Crystal, Symmetry, Method, Result
K3OsF7, "P4/mbm, tetragonal", ML-r²SCAN, separation between the lowest conduction band and the next one of the same spin 0.00 eV
MgSO4, Pbcn, ML-r²SCAN, dimensionless Fröhlich hole–phonon coupling constant 7.4
ZnSbF5, "P2_1/c, monoclinic", ML-r2SCAN+rVV10, valence-band separation Ev1 − Ev2 0.009 eV
BaGeSi2, "Pmc2_1, orthorhombic", ML-r²SCAN, DOS at EF 0.264 per eV per atom
ErZr4Mn2Nb, "C2/m, monoclinic", ML-r²SCAN, ε2 at 0.75 eV excluding the intraband (Drude) term 59
Tc3Te4MoSe8S8, "C2, monoclinic", ML-r2SCAN+rVV10, stiffness matrix element C33 45 GPa
Fe4BSb2, I4/mcm, ML-r²SCAN, atomic volume 14.9 Å³ per atom
YZn10CoCu, "P-1, triclinic", ML-r²SCAN, absorptive part ε2 of the interband dielectric function averaged from 800 to 2500 nm 51.2